Estimates from a network trained on simulations for known or invented materials (not simulated directly):

LaScTe3 in No. 62, temperature: 300 K | ML-DFT (r2SCAN) | frequency below which heat is carried (90%) 120 cm-1